Estimated by a model fitted to DFT

1. ferroelectric orthorhombic HfO₂, nitrogen–phosphorus complex (N(O)–P(Hf)): surrogate HSE06 (remark: shallow levels aren't counted) transition level ε(6+/4+) measured from the VBM 0.94 eV
2. zinc-blende Si₀.₅Ge₀.₅ (F4̄3m), aluminum–boron complex (Al(Ge)–B(Si)), modeled as an ordered alloy: ML-HSE06 (remark: shallow levels aren't counted) transition level ε(0/2-) measured from the VBM 0.17 eV
3. alpha-Al2O3 (R-3c), Ni on Al's site next to a vacancy of Al: ML-estimated HSE06 (remark: shallow levels aren't counted) transition level ε(-/2-) measured from the VBM 1.75 eV
4. hexagonal La2O3 (P-3m1), Ge on La's site next to S on O's site: ML-HSE06 (remark: shallow levels aren't counted) transition level ε(3+/+) measured from the VBM 1.87 eV
5. wurtzite GaN (P6₃mc), phosphorus–nickel complex (P(N)–Niᵢ): ML-HSE06 (remark: shallow levels aren't counted) transition level ε(+/0) measured from the VBM 1.87 eV
6. zinc-blende GaAs (F4̄3m), fluorine–oxygen complex (Fᵢ–Oᵢ): ML-estimated HSE06 (remark: shallow levels aren't counted) transition level ε(+/-) measured from the VBM 0.24 eV
7. diamond cubic Si (Fd-3m), Zn on Si's site next to interstitial N: ML-estimated HSE06 (remark: shallow levels aren't counted) transition level ε(+/0) measured from the VBM 0.28 eV
8. HfZrO4 (Pc), Li on Zr's site next to interstitial Be, an ordered alloy: surrogate HSE06 (remark: shallow levels aren't counted) transition level ε(-/3-) measured from the VBM 5.22 eV
9. bixbyite In₂O₃, lanthanum–copper complex (La(In)–Cuᵢ): ML-predicted HSE06 (remark: shallow levels aren't counted) transition level ε(2+/+) measured from the VBM 1.44 eV
10. wurtzite AlN, iron–vacancy complex (Fe(Al)–V(N)): ML-predicted HSE06 (remark: shallow levels aren't counted) transition level ε(-/2-) measured from the VBM 5.07 eV
11. cubic Y₂O₃, boron–scandium complex (B(Y)–Sc(Y)): surrogate HSE06 (remark: shallow levels aren't counted) transition level ε(0/-) measured from the VBM 5.14 eV